Surrogate-model predictions

Formula	Space group	System	Method	Remark	Result
HfO2	P21/c	W migration by the interstitial mechanism, monoclinic, charge +6	estimated hybrid DFT (HSE06)	-	migration barrier 2.39 eV
rhombohedral Al2O3 (aluminum oxide)	R-3c	interstitial Zr diffusion, corundum, neutral charge state	ML-predicted hybrid DFT (HSE06)	-	migration barrier 2.28 eV
monoclinic Ga2O3	-	Zn_Ga–N_i center	surrogate hybrid DFT (HSE06)	-	pair binding energy (Zn_Ga^× + N_i^•• -> (Zn_Ga-N_i)^••, positive means attraction) 0.8 eV
4H-SiC	-	Re-for-Si substitution next to a vanadium-for-Si substitution	ML-estimated hybrid DFT (HSE06)	-	pair binding energy (Re_Si^• + vanadium_Si^• -> (Re_Si-vanadium_Si)^••, positive means attraction) 0.17 eV
β-Si3N4	-	K_Si–Nb_Si center	ML-estimated hybrid DFT (HSE06)	-	pair binding energy (n-type limit, EF = Ec, positive means attraction) -0.97 eV
BN	F-43m	vacancy of B next to interstitial N	ML-hybrid DFT (HSE06)	-	pair binding energy (V_B′′ + N_i^× -> (V_B-N_i)′′, positive means attraction) 3.98 eV
GaN (gallium nitride)	-	F_N–Re_Ga center	estimated hybrid DFT (HSE06)	shallow levels aren't counted	(+1/+2) CTL above the VBM 1.92 eV
AlN (aluminum nitride)	-	Be_Al–C_i center	ML-predicted hybrid DFT (HSE06)	shallow levels aren't counted	(0/+1) CTL above the VBM 2.71 eV
monoclinic HfZrO4 (hafnium zirconium oxide)	Pc	Ta_Hf–Na_i center, modeled as an ordered alloy	ML-estimated hybrid DFT (HSE06)	-	pair binding energy (Ta_Hf^• + Na_i^• -> (Ta_Hf-Na_i)^••, positive means attraction) 0 eV
tetragonal ZrO2 (zirconium oxide)	P4_2/nmc	interstitial Ti diffusion, tetragonal, neutral charge state	ML-estimated DFT (r2SCAN)	-	migration barrier 2.13 eV